{"formula": "Au3RbAs2", "sg": "P-3m1, no. 164", "xc": "ML-r²SCAN+rVV10", "remark": "without LO-TO splitting", "highest optical phonon frequency at Γ [cm⁻¹]": 239}
{"formula": "ZrTh3C4", "sg": "Pm-3m, no. 221", "case": "neutral carbon vacancy defect (Vac_C), C-rich", "xc": "ML-r2SCAN", "energy of formation [eV]": 0.0}
{"formula": "Al5CuSe8", "sg": "F-43m, no. 216", "case": "fluorine incorporated on the selenium sublattice (F_Se)", "xc": "an ML model of the study of a defect (r²SCAN, against HSE06's band edges)", "remark": "further charges may be stable", "E_f(defect) at E_F = (E_V + E_C)/2 for the most favorable chemical potentials [eV]": 1.3}
{"formula": "SbAs3O6", "sg": "P2_13, no. 198", "case": "temperature: 300", "xc": "ML-r2SCAN", "isotropic average of the lattice thermal conductivity tensor at 300 K without isotopic disorder (phonon Boltzmann equation, r2SCAN meta-GGA) [W m-1 K-1]": 0.5}
{"formula": "Ba5Sc5Bi4As4", "sg": "Cmce", "xc": "ML-r2SCAN", "formation energy from the elements [eV atom⁻¹]": -1.2}
{"formula": "CPo2O6", "sg": "Aea2, no. 41", "xc": "ML-HSE06", "static dielectric constant κ": 36}
{"formula": "Al3Mn4Ge5", "sg": "P4mm, no. 99", "xc": "ML-r2SCAN", "estimated band-gap energy [eV]": 0.0}
{"formula": "Zn4BeI6Cl4", "sg": "Cm, no. 8", "xc": "ML-r²SCAN+rVV10", "estimated band-gap energy [eV]": 3.5}
{"formula": "AlNi2SrGe", "sg": "Pmm2, no. 25", "xc": "ML-r2SCAN", "bulk modulus B_0 [GPa]": 79}
{"formula": "(111) MgGeF6 surface", "sg": "P-1, no. 2", "case": "from the bulk band edges", "xc": "ML-r2SCAN", "ionization potential [eV]": 11.1}
{"formula": "(100) CrGaPdO6 surface", "sg": "P4_2nm, no. 102", "xc": "ML-r2SCAN", "E_surf [J m⁻²]": 1.1}
{"formula": "PbSnxTi1−xO3 (x = 0.5)/lead hafnate heterojunction (substrate: SrSnO3(001))", "xc": "an ML model of a dielectric-dependent hybrid + spin-orbit coupling", "remark": "this method failed a lab check", "ΔE_v (first layer relative to the second layer) [eV]": -0.1}